Estimated by a model fitted to DFT

{"formula": "orthorhombic SrSi₆N₈(010) with a C40 NbGe₂(10-11) overlayer", "xc": "ML-predicted r²SCAN+rVV10", "remark": "this method failed a lab check: work of separation", "interface separation energy [J/m²]": 1.9}
{"formula": "fcc Pb(111) with a trigonal Ag₂F(01-11) overlayer", "xc": "ML-predicted r²SCAN+rVV10", "interface separation energy [J/m²]": 1.1}
{"formula": "orthorhombic CoB(001) with a delafossite PtCoO₂(11-20) overlayer", "xc": "ML-predicted r²SCAN+rVV10", "interface separation energy [J/m²]": 2.8}
{"formula": "cubic LaSn₃(111) with a hexagonal LaZn₅(10-10) overlayer", "xc": "ML-predicted r²SCAN+rVV10", "interface separation energy [J/m²]": 1.8}
{"formula": "hexagonal Hf(0001) with an anti-ThCr2Si2-type La₂BiO₂(103) overlayer", "xc": "ML-predicted r²SCAN+rVV10", "interface separation energy [J/m²]": 2.3}
{"formula": "Pm-3m SrHg(100) on Pbca ZnSb(001)", "xc": "ML-predicted r²SCAN+rVV10", "remark": "this method failed a lab check: work of separation", "interface separation energy [J/m²]": 1.2}
{"formula": "Fd-3m ZrW2(110) on P6/mmm YGa2(10-11)", "xc": "ML-predicted r²SCAN+rVV10", "interface separation energy [J/m²]": 3.2}
{"formula": "L12 ThRh₃(100) with a hexagonal Zr(0001) overlayer", "xc": "ML-predicted r²SCAN+rVV10", "interface separation energy [J/m²]": 6}
{"formula": "orthorhombic LaAsTe(001) with a tetragonal Bi₂O₂Se(101) overlayer", "xc": "ML-predicted r²SCAN+rVV10", "interface separation energy [J/m²]": 0.8}
{"formula": "hexagonal InN(11-20) with a tetragonal ZnGa₂Te₄(100) overlayer", "xc": "ML-predicted r²SCAN+rVV10", "interface separation energy [J/m²]": 0.5}
{"formula": "α-Ta(100) with an orthorhombic TiGe₂(010) overlayer", "xc": "ML-predicted r²SCAN+rVV10", "interface separation energy [J/m²]": 3.7}
{"formula": "Cmcm TiSi2(001) on P63/mmc Pt2Si3(0001)", "xc": "ML-predicted r²SCAN+rVV10", "interface separation energy [J/m²]": 2.7}
{"formula": "orthorhombic ScAlN₂(110) [wurtzite (10-10)] with a β-Mn-type Mo₃Al₂C(110) overlayer", "xc": "ML-predicted r²SCAN+rVV10", "remark": "this method failed a lab check: work of separation", "interface separation energy [J/m²]": 2.8}
{"formula": "cubic Cu₃VS₄(110) with a cubic ThN(100) overlayer", "xc": "ML-predicted r²SCAN+rVV10", "remark": "this method failed a lab check: work of separation", "interface separation energy [J/m²]": 1.5}
{"formula": "Im-3m Ta(100) on Pm-3m MgAu(111)", "xc": "ML-predicted r²SCAN+rVV10", "interface separation energy [J/m²]": 3.2}
{"formula": "cubic AgCl(100) with a hexagonal MoSe₂(0001) overlayer", "xc": "ML-predicted r²SCAN+rVV10", "interface separation energy [J/m²]": 0.4}
{"formula": "In(101) on top of NiSi₂(111)", "xc": "ML-predicted r²SCAN+rVV10", "remark": "this method has passed no lab check, and failed one on pairs that react", "work of interfacial separation per unit area [J/m²]": 1.4}
{"formula": "Pnma CuSbS2(001) on R-3m RbDyO2(10-11)", "xc": "ML-predicted r²SCAN+rVV10", "interface separation energy [J/m²]": 0.5}
{"formula": "trigonal Ta₂C(0001) with a tetragonal CoSn₂(110) overlayer", "xc": "ML-predicted r²SCAN+rVV10", "interface separation energy [J/m²]": 3.7}
{"formula": "P213 RhSi(100) on Pm-3m MgAu(110)", "xc": "ML-predicted r²SCAN+rVV10", "interface separation energy [J/m²]": 2.2}
{"formula": "Pm-3m HoRh(111) on Pm-3m TiRu(111)", "xc": "ML-predicted r²SCAN+rVV10", "interface separation energy [J/m²]": 4.1}
{"formula": "CsCl-type TmTl(110) with a cubic Nb₃Pt(110) overlayer", "xc": "ML-predicted r²SCAN+rVV10", "interface separation energy [J/m²]": 3.3}
{"formula": "tetragonal BaO₂(110) with a hexagonal TaB₂(10-11) overlayer", "xc": "ML-predicted r²SCAN+rVV10", "remark": "this method failed a lab check: work of separation", "interface separation energy [J/m²]": 1.1}
{"formula": "I4/mcm W5Si3(100) on P63mc CdS(11-20)", "xc": "ML-predicted r²SCAN+rVV10", "remark": "this method failed a lab check: work of separation", "interface separation energy [J/m²]": 1.5}
{"formula": "fluorite-type PtIn₂(111) with a rhombohedral Ni₃C(01-12) overlayer", "xc": "ML-predicted r²SCAN+rVV10", "interface separation energy [J/m²]": 2.8}
{"formula": "hexagonal LaSeF(10-12) with a trigonal CaZn₂As₂(0001) overlayer", "xc": "ML-predicted r²SCAN+rVV10", "interface separation energy [J/m²]": 0.9}
{"formula": "I41/amd YSi2(101) on Pmc21 AlInN2(100) [wurtzite (11-20)]", "xc": "ML-predicted r²SCAN+rVV10", "remark": "this method failed a lab check: work of separation", "interface separation energy [J/m²]": 2.4}
{"formula": "monoclinic Ga₄GeO₈(20-1) with a cubic SrSe(100) overlayer", "xc": "ML-predicted r²SCAN+rVV10", "interface separation energy [J/m²]": 0.5}
{"formula": "tetragonal SnO₂(101) with a hexagonal Pt₂Ge(11-21) overlayer", "xc": "ML-predicted r²SCAN+rVV10", "remark": "this method failed a lab check: work of separation", "interface separation energy [J/m²]": 1.8}
{"formula": "tetragonal Sr₄P₂O(001) with a P-AuBr(001) overlayer", "xc": "ML-predicted r²SCAN+rVV10", "interface separation energy [J/m²]": 0.4}
{"formula": "I4/mmm ZrAl3(001) on P42/mnm GeO2(100)", "xc": "ML-predicted r²SCAN+rVV10", "remark": "this method failed a lab check: work of separation", "interface separation energy [J/m²]": 2.8}
{"formula": "cubic TiRu(110) with a delafossite PtCoO₂(11-20) overlayer", "xc": "ML-predicted r²SCAN+rVV10", "interface separation energy [J/m²]": 3.7}